Al<sub>0.5625</sub>Ga<sub>0.4375</sub>As<sub>0.8125</sub>Sb<sub>0.1875</sub>/GaAsP (18.75% P) heterojunction on InP(001) by ML-HSE06+SOC (remark: this method failed a lab check) -> E<sub>c</sub>(GaAs<sub>0.8125</sub>P<sub>0.1875</sub>) - E<sub>c</sub>(Al<sub>0.5625</sub>Ga<sub>0.4375</sub>As<sub>0.8125</sub>Sb<sub>0.1875</sub>) -0.5 eV
Ge/AlGaP (12.5% Al) heterojunction on GaAs(110) by ML-HSE06+SOC (remark: this method failed a lab check) -> E<sub>c</sub>(Al<sub>0.125</sub>Ga<sub>0.875</sub>P) - E<sub>c</sub>(Ge) 0.1 eV
CdSeTe (43.75% Te)/GaAsSb (68.75% Sb) heterojunction on GaSb(001) by ML-HSE06+SOC (remark: this method failed a lab check) -> E<sub>c</sub>(GaAs<sub>0.3125</sub>Sb<sub>0.6875</sub>) - E<sub>c</sub>(CdSe<sub>0.5625</sub>Te<sub>0.4375</sub>) 0.1 eV
AlGaN (31.25% Al)/MgZnO (37.5% Mg) heterojunction on GaN(0001) by ML-HSE06+SOC (remark: this method failed a lab check) -> E<sub>c</sub>(Mg<sub>0.375</sub>Zn<sub>0.625</sub>O) - E<sub>c</sub>(Al<sub>0.3125</sub>Ga<sub>0.6875</sub>N) -0.2 eV
Al<sub>0.1875</sub>Ga<sub>0.8125</sub>As<sub>0.8125</sub>P<sub>0.1875</sub>/GaP heterojunction on GaAs(110) by ML-HSE06+SOC (remark: this method failed a lab check) -> E<sub>c</sub>(GaP) - E<sub>c</sub>(Al<sub>0.1875</sub>Ga<sub>0.8125</sub>As<sub>0.8125</sub>P<sub>0.1875</sub>) -0.1 eV
In0.1875Al0.6875Ga0.125As0.3125P0.6875/In0.0625Ga0.9375As on GaAs(001) by ML-HSE06+SOC (remark: this method failed a lab check) -> E<sub>c</sub>(In<sub>0.0625</sub>Ga<sub>0.9375</sub>As) - E<sub>c</sub>(In<sub>0.1875</sub>Al<sub>0.6875</sub>Ga<sub>0.125</sub>As<sub>0.3125</sub>P<sub>0.6875</sub>) -0.1 eV
AlSb/AlGaSb (75% Al) heterojunction on InAs(001) by ML-HSE06+SOC (remark: this method failed a lab check) -> E<sub>c</sub>(Al<sub>0.75</sub>Ga<sub>0.25</sub>Sb) - E<sub>c</sub>(AlSb) 0.0 eV
InAsP (43.75% P)/In<sub>0.5</sub>Al<sub>0.3125</sub>Ga<sub>0.1875</sub>As heterojunction on InP(001) by ML-HSE06+SOC (remark: this method failed a lab check) -> E<sub>c</sub>(In<sub>0.5</sub>Al<sub>0.3125</sub>Ga<sub>0.1875</sub>As) - E<sub>c</sub>(InAs<sub>0.5625</sub>P<sub>0.4375</sub>) 0.3 eV
InGaAs (37.5% In)/GaAsP (31.25% P) heterojunction on GaAs(001) by ML-HSE06+SOC (remark: this method failed a lab check) -> E<sub>c</sub>(GaAs<sub>0.6875</sub>P<sub>0.3125</sub>) - E<sub>c</sub>(In<sub>0.375</sub>Ga<sub>0.625</sub>As) 0.5 eV
In<sub>0.125</sub>Al<sub>0.0625</sub>Ga<sub>0.8125</sub>As<sub>0.75</sub>Sb<sub>0.25</sub>/Ge heterojunction on In<sub>0.81</sub>Al<sub>0.19</sub>As(001) by ML-HSE06+SOC (remark: this method failed a lab check) -> E<sub>c</sub>(Ge) - E<sub>c</sub>(In<sub>0.125</sub>Al<sub>0.0625</sub>Ga<sub>0.8125</sub>As<sub>0.75</sub>Sb<sub>0.25</sub>) -0.1 eV
InAlAs (56.25% In)/InGaAs (12.5% In) heterojunction on InP(110) by ML-HSE06+SOC (remark: this method failed a lab check) -> E<sub>c</sub>(In<sub>0.125</sub>Ga<sub>0.875</sub>As) - E<sub>c</sub>(In<sub>0.5625</sub>Al<sub>0.4375</sub>As) -0.5 eV
CdZnSe (18.75% Cd)/Hg<sub>0.25</sub>Zn<sub>0.5</sub>Cd<sub>0.25</sub>S heterojunction on InAs(001) by ML-HSE06+SOC (remark: this method failed a lab check) -> E<sub>c</sub>(Hg<sub>0.25</sub>Zn<sub>0.5</sub>Cd<sub>0.25</sub>S) - E<sub>c</sub>(Cd<sub>0.1875</sub>Zn<sub>0.8125</sub>Se) -0.4 eV